Estimated by a model fitted to DFT

We ran ML-hybrid DFT (HSE06) on Be migration by the vacancy mechanism in HfO2 (space group Pca21) (polar orthorhombic, on Hf's site, paired with a vacancy of Hf, charge -6) and found that its migration barrier is 1.96 eV.